Estimated by a model fitted to DFT

surrogate r²SCAN+rVV10 run on Ti₂GaC(0001)/Nb₂Se₉(010) interface (remark: this method failed a lab check: work of separation) finished: ideal work of separation = 3.76 J/m2
surrogate r²SCAN+rVV10 run on CoGe₂(110)/Cr₂AlC(101̄0) interface finished: ideal work of separation = 2.54 J/m2
surrogate r²SCAN+rVV10 run on Ta₂Te₃(201̄)/Sr₃SiO(100) interface (remark: this method failed a lab check: work of separation) finished: ideal work of separation = 0.99 J/m2
surrogate r²SCAN+rVV10 run on Pb(100)/Cs₂HgO₂(101) interface (remark: this method failed a lab check: work of separation) finished: ideal work of separation = 0.4 J/m2
surrogate r²SCAN+rVV10 run on ZnSnSb₂(100)/Cu₂CdSiTe₄(001) interface finished: ideal work of separation = 0.52 J/m2
surrogate r²SCAN+rVV10 run on AgAuF₄(110)/GeSe(001) interface finished: ideal work of separation = 0.48 J/m2
surrogate r²SCAN+rVV10 run on CoAl(110) on Al2O3(100) (β-gallia structure) (remark: this method failed a lab check: a work of adhesion's change between two substrates) finished: ideal work of separation = 0.5 J/m2
surrogate r²SCAN+rVV10 run on Fm-3m KBr(110) on R-3m RbLaO2(10-14) finished: ideal work of separation = 0.35 J/m2
surrogate r²SCAN+rVV10 run on MoP(101̄0)/Y₂SiO₅(101̄) interface (remark: this method failed a lab check: work of separation) finished: ideal work of separation = 0.94 J/m2
surrogate r²SCAN+rVV10 run on Ti₉Se₂(010)/Ag₂F(011̄1) interface finished: ideal work of separation = 2.45 J/m2
surrogate r²SCAN+rVV10 run on Fm-3m Rh(100) on I-42m Cu2CdGeTe4(001) (remark: this method failed a lab check: work of separation) finished: ideal work of separation = 2.83 J/m2
surrogate r²SCAN+rVV10 run on ZrS(001)/GaP(110) interface (remark: this method failed a lab check: work of separation) finished: ideal work of separation = 0.41 J/m2
surrogate r²SCAN+rVV10 run on PtSi(011)/Na₂O(111) interface (remark: this method failed a lab check: work of separation) finished: ideal work of separation = 1.7 J/m2
surrogate r²SCAN+rVV10 run on P42/mnm V8N(110) on C2/m Ga4GeO8(001) (remark: this method failed a lab check: work of separation) finished: ideal work of separation = 3.57 J/m2
surrogate r²SCAN+rVV10 run on Cs₂O(0001)/K₂PtS₂(011) interface finished: ideal work of separation = 0.23 J/m2
surrogate r²SCAN+rVV10 run on YZn(100)/Nb₃B₂(111) interface finished: ideal work of separation = 3.47 J/m2
surrogate r²SCAN+rVV10 run on TaO₂(101)/Ba₃As₂O₈(0001) interface (remark: this method failed a lab check: work of separation) finished: ideal work of separation = 0.51 J/m2
surrogate r²SCAN+rVV10 run on C2/m TaSb2(20-1) on P21/m HfSe3(001) (remark: this method failed a lab check: work of separation) finished: ideal work of separation = 0.37 J/m2
surrogate r²SCAN+rVV10 run on Mo₂N(001)/LiGa(110) interface finished: ideal work of separation = 2.2 J/m2
surrogate r²SCAN+rVV10 run on MnAl(001)/Pb(100) interface finished: ideal work of separation = 1.73 J/m2
surrogate r²SCAN+rVV10 run on CaO(100)/SrGd₂O₄(001) interface finished: ideal work of separation = 1.08 J/m2
surrogate r²SCAN+rVV10 run on hexagonal CdS(112̄0)/BaTe(100) interface finished: ideal work of separation = 0.82 J/m2
surrogate r²SCAN+rVV10 run on Os(101̄1)/TaTe₂(201̄) interface finished: ideal work of separation = 1.79 J/m2
surrogate r²SCAN+rVV10 run on Cmcm NiB(111) on P-3m1 Sb2Te(0001) finished: ideal work of separation = 1.04 J/m2